Estimated by a model fitted to DFT

formula, system, functional, pair binding energy at total charge 0 [eV]
wurtzite GaN, complex of one Li atom in an interstitial position and one Na atom in place of a host Ga atom at nearest-neighbour separation, surrogate HSE06, 0.93